Estimates from a network trained on simulations for possibly hypothetical materials.

When Lu2In4HgSe2O6 (P-1) is calculated with ML-r²SCAN, the isotopically pure average lattice thermal conductivity at 300 K (r2SCAN, BTE) is 3.3 W/mK. When KLuS2 (potassium lutetium sulfide) (R-3m, #166) (T = 300 K) is calculated with ML-r²SCAN+rVV10, the monoisotopic lattice thermal conductivity is 5.8 W/mK. We ran ML-r²SCAN on K2CaTaAs3 (potassium calcium tantalum arsenide) (Pnma, #62) (T = 300 K) and found that its monoisotopic lattice thermal conductivity is 0.92 W/mK. We ran ML-r²SCAN on Rb4ZrHg2Mo2O12 (P-3m1, #164) (temperature: 300) and found that its isotopically pure average lattice thermal conductivity at 300 K (r2SCAN, BTE) is 0.87 W/mK.